Task: estimate the ML-DFT-r2SCAN result for orthorhombic As$_2$Cs$_8$Te (space group Immm, #71).
Answer: r2SCAN-calculated gap in the absence of spin-orbit effects 0.83 eV

Q: What does ML-DFT-r2SCAN give for tetragonal strontium titanium oxide Sr$_3$Ti$_2$O$_7$ (space group I4/mmm, #139)?
A: The r2SCAN-calculated gap in the absence of spin-orbit effects is 2.37 eV.

Task: estimate the ML-DFT-r2SCAN result for monoclinic F$_7$RbXe (space group P2$_1$, #4).
Answer: r2SCAN-calculated gap in the absence of spin-orbit effects 3.49 eV

Q: What does ML-DFT-r2SCAN give for tetragonal rubidium manganese tin sulfide Rb$_2$MnSnS$_4$ (space group I$\bar{4}$, #82)?
A: The r2SCAN-calculated gap in the absence of spin-orbit effects is 1.95 eV.

Task: estimate the ML-DFT-r2SCAN result for monoclinic yttrium oxide YO$_2$ (space group C2/m, #12).
Answer: r2SCAN-calculated gap in the absence of spin-orbit effects 4.39 eV

Q: What does ML-DFT-r2SCAN give for MnH3C7N3 (space group P-1)?
A: The r2SCAN-calculated gap in the absence of spin-orbit effects is 2.13 eV.

Task: estimate the ML-DFT-r2SCAN result for orthorhombic AuBaSSe$_2$Y (space group Cmcm, #63).
Answer: r2SCAN-calculated gap in the absence of spin-orbit effects 1.63 eV

Task: estimate the ML-DFT-r2SCAN result for hexagonal Rb-Sn-Bi compound RbSnBi (space group P6$_3$mc, #186).
Answer: r2SCAN-calculated gap in the absence of spin-orbit effects 0.17 eV

Task: estimate the ML-DFT-r2SCAN result for monoclinic Ni$_2$SiTe$_3$ (space group Cc, #9).
Answer: r2SCAN-calculated gap in the absence of spin-orbit effects 0.23 eV

Q: What does ML-DFT-r2SCAN give for trigonal As$_2$CdF$_{14}$H$_2$ (space group P3m1, #156)?
A: The r2SCAN-calculated gap in the absence of spin-orbit effects is 5.64 eV.

Task: estimate the ML-DFT-r2SCAN result for LiMgAlP2 (space group F-43m).
Answer: r2SCAN-calculated gap in the absence of spin-orbit effects 1.71 eV

Q: What does ML-DFT-r2SCAN give for cubic yttrium rhodium sulfide YRhS (space group F$\bar{4}$3m, #216)?
A: The r2SCAN-calculated gap in the absence of spin-orbit effects is 0.44 eV.